Approximate values from a learned model for materials that may not exist

cubic Ti₄CO₃ (#221) by ML-r2SCAN => shear modulus 129 GPa